Values estimated by a neural network for known or invented materials

| Compound | Method | Remark | Formation energy [eV/atom] |
|---|---|---|---|
| amorphous Ge₀.₂₄Te₀.₁₆S₀.₆ | ML-r²SCAN+rVV10 | a learned potential made the glass | -0.18 |
| amorphous Si₀.₆₉Nb₀.₁₇Zr₀.₁₄O₂.₀₈₅ | ML-r²SCAN+rVV10 | a learned potential made the glass | -3.02 |
| amorphous Hf₀.₃₆Y₀.₂₈Si₀.₁₉La₀.₁₇O₁.₇₇₅ | ML-r²SCAN+rVV10 | a learned potential made the glass | -3.66 |
| amorphous SiAlBMgOxNy (Si:Al:B:Mg = 71:11:10:8, O:N = 64:36) | ML-r²SCAN+rVV10 | a learned potential made the glass | -2.19 |
| amorphous Fe₀.₂₉B₀.₂₁N₀.₅ | ML-r2SCAN | a learned potential made the glass | -0.36 |
| amorphous La62Zn38 oxide | ML-r²SCAN+rVV10 | a learned potential made the glass | -2.96 |
| amorphous Hf₀.₇₅Y₀.₂La₀.₀₅O₁.₈₇₅ | ML-r²SCAN+rVV10 | a learned potential made the glass | -3.77 |
| amorphous In₀.₅₉Zn₀.₂₄P₀.₁₃Ge₀.₀₄O₁.₅₃ | ML-r²SCAN+rVV10 | a learned potential made the glass | -1.89 |
| amorphous La₀.₁₅Ge₀.₂₄As₀.₁₅Se₀.₄₆ | ML-r²SCAN+rVV10 | a learned potential made the glass | -0.57 |
| amorphous Hf₀.₈₅Lu₀.₀₈Mg₀.₀₇O₁.₈₉ | ML-r²SCAN+rVV10 | a learned potential made the glass | -3.70 |
| amorphous Co80Fe13B7 | ML-r2SCAN | a learned potential made the glass | 0.08 |
| amorphous Ge₀.₂₄Te₀.₁₄Se₀.₃₅S₀.₂₇ | ML-r²SCAN+rVV10 | a learned potential made the glass | -0.15 |
| amorphous Zr₀.₄₂Cu₀.₀₃Si₀.₄₆N₀.₀₉ | ML-r2SCAN | a learned potential made the glass | -0.67 |
| amorphous Ge₀.₀₉Te₀.₉₁ | ML-r²SCAN+rVV10 | a learned potential made the glass | 0.11 |
| amorphous Mo36Bi35Ti15Zn14 oxide | ML-r²SCAN+rVV10 | a learned potential made the glass | -2.12 |
| amorphous Ge₀.₃₄Si₀.₁₄Te₀.₅₂ | ML-r²SCAN+rVV10 | a learned potential made the glass | 0.07 |
| amorphous Ni₀.₃Ga₀.₂₇W₀.₂₅B₀.₁₈ | ML-r2SCAN | a learned potential made the glass | 0.00 |
| amorphous Se76Pb24 oxide | ML-r²SCAN+rVV10 | a learned potential made the glass | -1.15 |
| amorphous B40H34N13Si13 at 1.940 g/cm³ | ML-r²SCAN+rVV10 | a learned potential made the glass | -0.17 |
| amorphous Zr₀.₆₅Ir₀.₂₆La₀.₀₉ | ML-r2SCAN | a learned potential made the glass | -0.45 |
| amorphous Mo₀.₆₄Hf₀.₃₂N₀.₀₄ | ML-r2SCAN | a learned potential made the glass | 0.07 |
| amorphous C-H-B-N (28 at.% H, 18 at.% B and 8 at.% N, balance C, density 2.471 g/cm³) | ML-r²SCAN+rVV10 | a learned potential made the glass | 0.17 |
| amorphous Ga–Se (60 at.% Ga and 40 at.% Se) | ML-r²SCAN+rVV10 | a learned potential made the glass | -0.35 |
| amorphous HfAlSiOxNy (Hf:Al:Si = 64:25:11, O:N = 52:48) | ML-r²SCAN+rVV10 | a learned potential made the glass | -2.53 |
| amorphous Ta₀.₈₃Hf₀.₁₃Si₀.₀₄O₂.₄₁₅ | ML-r²SCAN+rVV10 | a learned potential made the glass | -3.10 |
| amorphous Ge39Sb25Se36 | ML-r²SCAN+rVV10 | a learned potential made the glass | -0.03 |
| amorphous Sr₀.₄C₀.₅₂N₀.₀₆H₀.₀₂ (density 2.328 g/cm³) | ML-r²SCAN+rVV10 | a learned potential made the glass | -0.29 |
| amorphous Ge₀.₂₃As₀.₂₁C₀.₅₆ | ML-r²SCAN+rVV10 | a learned potential made the glass | 0.26 |
| amorphous Ge₀.₁₆As₀.₃₉S₀.₄₅ | ML-r²SCAN+rVV10 | a learned potential made the glass | -0.10 |
| amorphous Co55Lu38Zr7 oxide | ML-r²SCAN+rVV10 | a learned potential made the glass | -2.71 |
| amorphous W₀.₆₉Y₀.₁₆Si₀.₁₅O₂.₆₁ | ML-r²SCAN+rVV10 | a learned potential made the glass | -2.54 |
| amorphous Ge₀.₃₁Sb₀.₃₂Te₀.₃₇ | ML-r²SCAN+rVV10 | a learned potential made the glass | 0.09 |